These calculated values have been blurred a little, so none is exact.

Within the approximate hybrid DFT (HSE06) approximation, the pair binding energy (neutral pair from neutral constituents, energy released on pairing) for the Ca(Zr)–V(O) pair in monoclinic zirconia (#14) (remark: the host may rearrange around Ca_Zr(0)) takes the value 6.85 eV.
This section concerns the Ge(111)–YNi3 interface (remark: this method failed its lab check), whose Schottky barrier to the valence band in approximate r2SCAN with HSE06 band edges is about 0.40 eV.
For the P(Si)–V(O) pair in hafnon (hafnium silicate) (remark: some electrons of P_Si(-5) may be the host's own; P_Si(-5) may not be converged; some electrons of v_O(-3) may be the host's own), the pair binding energy (Fermi level at the conduction band minimum, energy released on pairing) at the approximate hybrid DFT (HSE06) level of theory is about -1.32 eV.
If approximate r2SCAN+rVV10 is used for I-42d SiO2(100) on P21/c As2Se3(010), the resulting ideal work of separation (W_sep) is about 0.27 J/m^2.
The entry for the Ge/Si(001) heterojunction with Al on an interfacial Ge or Si site (sheet concentration of 0.84×10¹⁴ atoms/cm²) records the approximate DFT (r2SCAN) interface segregation energy E_seg with respect to bulk Ge as 0.0 eV.
We consider In0.5625Al0.4375As0.625P0.375/In0.875Ga0.125As0.6875P0.3125 on InP(001), for which the approximate HSE06 + spin-orbit coupling VBM of In0.5625Al0.4375As0.625P0.375 relative to In0.875Ga0.125As0.6875P0.3125 is -0.4 eV.
With exchange and correlation described by approximate hybrid DFT (HSE06), the (+1/0) level's depth below the conduction band minimum for Ga on Hf's site next to Y on Zr's site in HfZrO4 (Pc, an ordered alloy) (remark: the host may rearrange around Ga_Hf–Y_Zr(+1)) is 4.9 eV.
[approximate HSE06 + spin-orbit coupling] The CBM of Ge relative to Si0.84375Ge0.15625 for the interface of SiGe (Ge fraction 0.15625) with Ge on Si(001) is about 0.41 eV.
Entry for a Σ19(116) grain boundary in Cu, second form, with O in hole 1: approximate r2SCAN (Ansatz, relaxing) grain boundary segregation energy per defect = -1.1 eV.
Evaluating the VBM of In0.625Ga0.375As0.25P0.75 relative to In0.5Al0.5As for the interface of In0.625Ga0.375As0.25P0.75 with InAlAs (In fraction 0.5) on In0.5Al0.5As(110) with approximate HSE06 + spin-orbit coupling gives about 0.0 eV.
In the case of Mg on Hf's site next to S on O's site in monoclinic HfO2 (P21/c), the pair binding energy (Mg(Hf)[-2] + S(O)[+4] -> (Mg(Hf)-S(O))[+2], energy released on pairing) from approximate hybrid DFT (HSE06) is 4.3 eV.
At the approximate r2SCAN+rVV10 with HSE06 band edges level, the VBM of MoTe2 relative to InN for P63/mmc MoTe2(0001)/P63mc InN(0001)A is 1.5 eV.
As for the Cl(S)–Re(W) pair in 2H-tungsten disulfide (remark: the donor level of Re_W is probably too deep), the pair binding energy (Cl(S)[+1] + Re(W)[0] -> (Cl(S)-Re(W))[+1], energy released on pairing) with approximate hybrid DFT (HSE06) comes out at about 0.1 eV.
The approximate r2SCAN+rVV10 with HSE06 band edges result for the VBM of SiO2 relative to CuI of P41212 SiO2(001) on P63mc CuI(11-20) is about -3.15 eV.
Within approximate r2SCAN+rVV10 with HSE06 band edges, the CBM of WSe2 relative to MoSeS for a vertical WSe2/MoSeS heterostructure of monolayers comes to 1.03 eV.
The table lists the approximate DFT (r2SCAN) grain boundary segregation energy per defect for a Σ13(134) grain boundary in W with H in hole 2 as about -0.72 eV.
